At the ML-DFT (r2SCAN) level, orthorhombic La3 Mn3 Zn2 (space group Immm, #71) shows a lowest-energy plasmon of 12.0 eV.